| Crystal | Symmetry | Method | Shear modulus μ [GPa] |
|---|---|---|---|
| RbRh3S5 | C2/m | ML-DFT (r2SCAN) | 39.9 |
| HoCo2Ga | Pmma, no. 51 | ML-DFT (r2SCAN) | 51 |
| MnAg4Au4 | P63/mmc, no. 194 | ML-DFT (r2SCAN) | 29.0 |
| ordered BeS0.75Se0.25 | P-4m2, no. 115 | ML-DFT (r2SCAN) | 65 |
| Sc3ZrO6 | P21/m, no. 11 | ML-DFT (r2SCAN) | 98 |
| LaRuGe3 | I4mm, no. 107 | ML-DFT (r2SCAN) | 51 |
| TiWBe2 | Fm-3m, no. 225 | ML-DFT (r2SCAN) | 60 |
| K3BiPu3S8 | R-3m, no. 166 | ML-r2SCAN+rVV10 | 21.4 |
| AgNiPO4 | P4122, no. 91 | ML-DFT (r2SCAN) | 49.0 |
| Al2Zn2CoPt | P63/mmc | ML-DFT (r2SCAN) | 64 |
| Ta3Ga | Cmcm | ML-DFT (r2SCAN) | 81 |
| CsBa4LiHgAs2S3 | I-4m2, no. 119 | ML-DFT (r2SCAN) | 21.6 |
| Co3Ir6Se8S4 | Fd-3m, no. 227 | ML-DFT (r2SCAN) | 56 |
| NaMn2P5O16 | Pc, no. 7 | ML-r2SCAN+U | 34.3 |
| Mg4FeCoNi6Sb8 | P-4m2, no. 115 | ML-DFT (r2SCAN) | 42.3 |
| V6CoSi | Pm-3 | ML-DFT (r2SCAN) | 105 |
| C8H10Br2CdN6O2 | P-1 | ML-r2SCAN+rVV10 | 6.4 |
| Sr2OS | Pmn21, no. 31 | ML-r2SCAN+rVV10 | 33.3 |
| Hf4AsP2 | Cmcm | ML-DFT (r2SCAN) | 66 |
| Mg2TiV4C5 | C2/m, no. 12 | ML-DFT (r2SCAN) | 92 |
| C10H24N2O4 | Cmc21, no. 36 | ML-r2SCAN+rVV10 | 6.9 |
| RbZn2GaTe4 | I-4c2 | ML-r2SCAN+rVV10 | 16.3 |
| Sm4Ni3Rh | Pmm2, no. 25 | ML-DFT (r2SCAN) | 21.3 |
| C15H12MoN2O6 | P-1, no. 2 | ML-r2SCAN+rVV10 | 7.1 |
| KInO2 | I-42d | ML-r2SCAN+rVV10 | 15.1 |
| Er2Pt2Ga | Immm, no. 71 | ML-DFT (r2SCAN) | 42.9 |
| Zr2Ti5FeSb7 | I4/m | ML-DFT (r2SCAN) | 50 |
| Sr3MgSn8 | P3m1, no. 156 | ML-DFT (r2SCAN) | 18.0 |
| Zr5U4Ta3Au2C11 | Pmmm, no. 47 | ML-DFT (r2SCAN) | 117 |
| ZrNiSi | P-6m2, no. 187 | ML-DFT (r2SCAN) | 93 |
| BaHfAsPO8 | P31c, no. 159 | ML-r2SCAN+rVV10 | 38.4 |
| Y5Po2H11 | Ama2, no. 40 | ML-DFT (r2SCAN) | 43.5 |